About these data: all values are estimated by a machine-learned model of the named method and are neither calculated nor measured. Some random noise has been added.

For the segregation energy (negative when the best interface site is more stable than a site inside the semiconductor) for a substitutional As atom at the junction of YAs and Si(100) (remark: an idealized interface), the surrogate r2SCAN value is -0.7 eV.
System: a substitutional N atom at the SiGe(110) face beneath a layer of V₃Ge (remark: an idealized interface); functional: surrogate r2SCAN; segregation energy (negative when the best interface site is more stable than a site inside the semiconductor): -3.05 eV.
[surrogate r2SCAN] The interface segregation energy for an extra Ti atom between lattice sites at the plane of contact between Ti₂Cu₃ and Si(110) (remark: an idealized interface) is about -1.5 eV.
The surrogate r2SCAN data give the segregation energy (best interface site versus semiconductor bulk, negative values favour pile-up) for an interstitial Pt atom in the interfacial region of Na/Si(100) (remark: an idealized interface) as about -1.6 eV.
The segregation energy (dopant energy at the best interface site minus that inside the semiconductor) for Zr at an interstitial site at the buried interface of a-ScTaO₄-covered Si(100) (remark: an idealized interface; a learned potential made the glass), according to surrogate r2SCAN, is -0.94 eV.
Density functional theory with surrogate r2SCAN puts the segregation energy (energy change on moving the dopant from inside the semiconductor to its most stable interface site) for an extra Pd atom between lattice sites in the interfacial region of Sc₅Sn₃/Si(100) (remark: an idealized interface) at -1.8 eV.
Applied to an interstitial Mn atom sitting between the Re film and the SiGe(110) surface (remark: an idealized interface), surrogate r2SCAN gives the interface segregation energy (lowest-energy interface site minus semiconductor bulk site) as about -2.51 eV.
The table lists the surrogate r2SCAN dopant segregation energy (positive if the dopant prefers the semiconductor interior to every interface site) for interstitial vanadium at the interface that SiGe(100) forms with Yb₃Ge₅ (remark: an idealized interface) as about -1.44 eV.
